# Predictions of a model fitted to DFT for materials that may not exist (not first-principles results)

ML-r2SCAN meta-GGA gives CsMgBr3 in #221 a shear modulus of 18 GPa.
ML-HSE06 hybrid DFT predicts that amorphous Se55Y45 oxynitride with 37% N (remark: a learned potential made the glass) has an estimated Eg including tail states of 3.4 eV.
ML-r2SCAN meta-GGA gives LaMg2InGe in #107 a bare plasma frequency ωpl of 3.7 eV.
ML-r2SCAN with HSE06 band edges gives interstitial In in InAl3SbAs3 in R3m (in the growth that favours it most) (remark: further charges may be stable) a formation energy with the Fermi level at midgap of 2.8 eV.
ML-r2SCAN+U gives W2Si2O7 in #12 a shear modulus of 73 GPa.
ML-HSE06 hybrid DFT gives KBaPO4 in #2 an electronic contribution to the dielectric constant of 2.6.
ML-r2SCAN meta-GGA predicts that AgCuScF6 in #15 has an incompressibility of 45 GPa.
ML-r2SCAN and HSE06 gives LiPdF4 in #12 a static dielectric constant ε0 of 6.1.